Crystal  Symmetry  Method  Tensile modulus [GPa]
MnMo3In2 intermetallic  Cmmm  ML-r²SCAN  160
RbHf6Ta6Ge3Ru6Cl6  P-62m  ML-r²SCAN  70
Ni2MnFe3 intermetallic  P6_3/mmc  ML-r²SCAN  175
Ba6Er21Ga5Si21Ru7  P6_3mc  ML-r²SCAN  126
FrNi3Sn4 intermetallic  R-3m  ML-r2SCAN+rVV10  62
SiMg3Zn2  P6/mmm  ML-r²SCAN  76
SmBC6O4F4  P-1  ML-r2SCAN+D4  25.7
Ba2Pd3ZnSi4 (barium palladium zinc silicide)  P4/mmm  ML-r²SCAN  96
Li2SbSe  Pmmn  ML-r²SCAN  49.6
La2Ir4Ga3P  P-4m2  ML-r²SCAN  125
Co8Ga3Be3Ta13Zr3  I4/mmm  ML-r²SCAN  230
MgBa3GeN4  Pnna  ML-r²SCAN  84
NiPt4Zn3  I4/mmm  ML-r²SCAN  199
Mn2Pd intermetallic  Immm  ML-r²SCAN  144
LiRuSi2  Fm-3m  ML-r²SCAN  157
HfRb2  Fddd  ML-LDA  14.3